Machine-learning estimates for materials that may not exist (not simulated directly).

* ZnSe/Hg0.0625Zn0.9375S0.4375Se0.375Te0.1875 on Ge(110): ML-HSE06 + SOC (remark: this method failed a lab check) barrier height for electrons going from the first layer to the second layer -0.10 eV
* Hf2Sc9Ta10Si9C5(111) surface [F-43m, cubic]: ML-r2SCAN surface energy per unit area 2.03 J m-2
* AgCrTiS4 [Cm, monoclinic]: ML-r2SCAN heat of formation -1.05 eV atom⁻¹
* Zr3ZnGa3 [C2/m, monoclinic]: ML-r2SCAN bulk modulus K 121 GPa
* Hf2Pd2AlSb [I-42d], N on Sb's site: ML-HSE06 (remark: further charges may be stable) E(0/-1) - E_VBM 0.33 eV
* Pr2Cu(SO4)2(TeO3)2 [P-1, triclinic]: ML-r²SCAN and HSE06 high-frequency relative permittivity 3.22
* AsSe2 [Pmmn]: ML-r²SCAN+rVV10 (remark: without LO-TO splitting) top zone-centre optical mode 285 cm-1
* Cd2ZnO3 [C2/c]: ML-r2SCAN bulk modulus K 140 GPa